# Approximate values from a learned model for materials that may not exist

At the ML-r2SCAN+rVV10 with HSE06 band edges level, Pnma SrZrO3(010)/P4_2/mnm SnO2(100) shows a valence offset (film less substrate) of 0.48 eV.
According to ML-DFT-r2SCAN, the amorphous SiO2–crystalline MoAlC2 interface (remark: a learned potential made the glass; this method failed a lab check) has an effective work function of 3.83 eV.
At the ML model of the study of a defect (r2SCAN+rVV10, against HSE06's band edges) level, Sb_S in LaAu3S3 [Fddd] (remark: further charges may be stable) shows a defect's formation energy in mid-gap, under the growth that favours it of 1.89 eV.
According to ML-DFT-r2SCAN, the (010) surface of Mg17RhAl11 [Cm] has a work function of 3.84 eV.
According to ML-r2SCAN+rVV10, a P6_3/mmc MoS2(0001)/Fm-3m DyH2(110) junction (remark: this method failed a lab check) has a work of separation of 1.15 J/m².
At the ML model of a dielectric-dependent hybrid + SOC level, the PbZr0.25Sn0.75O3/Ba0.5Pb0.5HfO3 heterojunction, (001) orientation, at the in-plane lattice constant of Ba0.5Pb0.5Hf0.75Ge0.25O3 (remark: this method failed a lab check) shows a hole barrier from the first layer into the second of 0.06 eV.
At the ML-r2SCAN+U level, the (101) surface of Ba2MnNaO6 [Fdd2] (from the bulk band edges) shows an ionization potential of 4.60 eV.
According to ML-r2SCAN+rVV10 with HSE06 band edges, P6_3/mmc BN(0001)/Fd-3m Si(100), fit 4 has a valence offset (film less substrate) of -1.93 eV.
According to ML-DFT-r2SCAN, Rb7Dy3Mn6P6O29 [P2_1/c] has a mean electron effective mass of 0.55 electron masses.
According to ML-DFT-r2SCAN, Lu16Zr15PO55N [Pm] has a predicted band gap of 3.83 eV.
At the ML-r2SCAN+rVV10 with HSE06 band edges level, Pm-3m TmIn3(110) on a R-3c AlF3(11-20) substrate (remark: this method failed a lab check; 4f levels left out) shows an electron barrier of 2.19 eV.
At the ML-r2SCAN+rVV10 with HSE06 band edges level, Hf(0001) on BeAl2O4(100) shows an electron barrier of 4.11 eV.